# ML estimates for real and hypothetical materials (not simulated directly)

Within ML-HSE06, ordered Cd0.8Zn0.2S (space group R3m, #160) is found to have a predicted energy band gap of 2.19 eV.
Within ML-HSE06, NbNaKSe3 (space group P21/m, #11) is found to have a predicted energy band gap of 0.81 eV.
Within ML-HSE06, Rb3AuO (space group Pnma) is found to have a predicted energy band gap of 1.49 eV.
Be3Ca2SrO6 (space group R32, #155) was studied in ML-HSE06, where its predicted energy band gap equals 5.54 eV.